Provenance: each value below was estimated by a machine-learned model emulating the named method, and none was calculated or measured. Some random noise has been added.

Evaluating the relaxed work of separation (cost per unit area of detaching the film, with the impurity on the more favourable face) for Rh(111) on SiO$_{2}$(101) (α-cristobalite type) with an amount of chlorine equivalent to 0.58 ML between them (remark: not checked against measurements) with estimated r²SCAN gives 0.1 J m-2.
In the estimated r²SCAN description of the TiAl(101)/HfO$_{2}$(210) (polar orthorhombic hafnia type) stack with aluminum at a coverage of 0.38 ML between the layers (remark: not checked against measurements), the separation energy per unit area (after relaxation, impurity kept on the side that minimizes the energy) is about 1.57 J m-2.
Entry for the complex formed by a Sr dopant on a Si site and a Hf interstitial (Sr_{Si}–Hfᵢ) in zinc-blende SiGe (an ordered alloy): estimated HSE06 binding energy Eb for neutral pair from neutral constituents (energy cost of separating the pair) = about 2.81 eV.
Estimated segregation energy per atom (most stable interface position minus a position inside the semiconductor) for the antimony-on-Si substitution at the interface of SiGe(001) with an overlayer of Ru$_{2}$Si (remark: an idealized interface) (estimated r²SCAN): -1.1 eV.
For a system consisting of a nearest-neighbor P_Y–V_Y pair in C-type Y2O3, the estimated HSE06 association energy (> 0 is attractive) for neutral pair from neutral constituents is 6.9 eV.
The predicted segregation energy (best interface site versus semiconductor bulk, negative values favour pile-up) for the Pd$_{2}$B/Si(001) interface with phosphorus at a site normally held by Si (remark: an idealized interface), using estimated r²SCAN, is -0.57 eV.
The sequential binding energy (energy with which the preformed neutral cluster holds one further neutral interstitial) obtained with estimated HSE06 for a vacancy decorated with four Zn on adjacent substitutional sites in diamond cubic Si with the tantalum interstitial attached is 1.7 eV.
When Ga on SiGe(001) with the As_Si substitutional defect at the interface (remark: an idealized interface) is treated with estimated r²SCAN, the dopant segregation energy (best interface site relative to the semiconductor interior, negative if the interface is preferred) is -1.4 eV.
System: a N–Ag defect pair (N_i–Ag_Ge) in zinc-blende SiGe (F-43m, no. 216, chemically ordered alloy); functional: estimated HSE06; Eb (> 0 is attractive) for neutral pair from neutral constituents: 1.49 eV.
For the complex formed when one boron atom in an interstitial position joins a dopant-vacancy complex of composition Se4V in Si, the estimated HSE06 neutral-interstitial binding energy is about 2.83 eV.
Applied to the Fe(110)/delafossite-type PdCoO$_{2}$(01$\bar{1}$2) stack with 3.5e14 atoms/cm² of carbon between the layers (remark: not checked against measurements), estimated r²SCAN gives the work of separation (relaxed, with the impurity staying on whichever surface gives the lower energy) as 2.19 J m-2.
Property: interfacial work of separation (both surfaces relaxed, impurity retained by the one that binds it more strongly); system: the Ag(001)/ZrO$_{2}$(101) (tetragonal zirconia type) stack with 1.0e15 atoms/cm² of carbon between the layers (remark: not checked against measurements); estimated r²SCAN value: 0.5 J m-2.
In the case of the RhGe/SiGe(110) interface with one carbon atom in place of a host Si atom (remark: an idealized interface), the segregation energy (minimum dopant energy over interface sites minus its energy within the semiconductor) from estimated r²SCAN is -0.8 eV.
In estimated HSE06, the binding energy for neutral defects (isolated defects minus complex) associated with a nearest-neighbor Ru_Y–Pt_i pair in cubic yttrium sesquioxide (Ia-3, #206) is 2.1 eV.
